Bi5Pd6Si (Immm) by ML-r²SCAN => volume-specific absorption cross-section σ_abs/V of a small sphere in H₂O (700–1350 nm) 3.76 μm²/μm³